ML estimates for possibly hypothetical materials:

ML-r²SCAN+rVV10 run on rhodium(001) on top of beryllium aluminate (101) (olivine structure) (remark: this method failed a lab check) finished: work of separation = 1.67 J/m²
ML-r²SCAN+rVV10 run on nickel monoaluminide (110) on top of lithium tantalate (11−20) (lithium niobate structure) (remark: this method failed a lab check) finished: work of separation = 1.28 J/m²
ML-r²SCAN+rVV10 run on In(101) on KBr(110) (rock salt structure) (remark: this method failed a lab check) finished: work of separation = 0.29 J/m²
ML-r²SCAN+rVV10 run on beryllium(0001) on top of ruthenium monosilicide (110) (caesium chloride structure) (remark: this method failed a lab check) finished: work of separation = 3.13 J/m²
ML-r²SCAN+rVV10 run on ruthenium aluminide (110) on top of TiAl-terminated Ti3AlC(001) (antiperovskite structure) (remark: this method failed a lab check) finished: work of separation = 3.86 J/m²
ML-r²SCAN+rVV10 run on RuAl(110) on LiTaO3(11−20) (lithium niobate structure) (remark: this method failed a lab check) finished: work of separation = 1.64 J/m²
ML-r²SCAN+rVV10 run on Cr(110) on BeO(10−10) (wurtzite structure) (remark: this method failed a lab check) finished: work of separation = 1.05 J/m²
ML-r²SCAN+rVV10 run on titanium nitride (001) on top of hafnium disilicide (101) (C49 structure) (remark: this method failed a lab check) finished: work of separation = 1.61 J/m²